According to ML-r2SCAN, Ni and Ta on each other's sites in Ta2Ni (I4/mcm) (charge: 0) has a close anti-site pair energy of 2.8 eV. At the ML-r2SCAN level, an amorphous SiO₂–HfO₂ dielectric stack incorporating a layer of Ca–Gd–O with cation fractions of 50% Ca and 50% Gd (remark: a learned potential made the glass; this method failed a lab check; the HfO2 is largely crystalline) shows a threshold voltage shift ΔVth of -0.69 V. According to ML-GW (G₀W₀@r2SCAN), NiLaTeS (P2₁/c) has an estimated bandgap of 0.5 eV. At the ML-r2SCAN level, a (113)-oriented Ga₂SnEr surface (Cmcm) shows a vacuum work function of 4.0 eV.